Zr3Tc2 (I4/mmm), (103) surface; ML-DFT (r2SCAN); electron work function 3.86 eV
N2 O2 Si2 Sr1 (Cmc2$_{1}$, no. 36); ML-DFT (r2SCAN); ion-clamped dielectric constant 3.39